A fitted model's guesses for possibly hypothetical materials (not simulated directly):

| formula | theory | remark | result |
|---|---|---|---|
| CdSe/AlSb interface (substrate: GaSb(001)) | ML-HSE06 + spin-orbit coupling | this method failed a lab check | ΔE$_v$ (CdSe relative to AlSb) -1.17 eV |
| glassy Al-Sr-Si-O-N (cation ratio Al:Sr:Si = 79:12:9, N/(N+O) = 0.5) | ML-r²SCAN+rVV10 | a learned potential made the glass | tensile modulus 164 GPa |
| Tl-doped Cu at 750 K | ML-r2SCAN | - | free energy of grain boundary segregation -0.73 eV |
| CdF$_2$(111)–Cr(110) interface | ML-r²SCAN+rVV10 with HSE06 band edges | - | φ$_{Bn}$ 0.17 eV |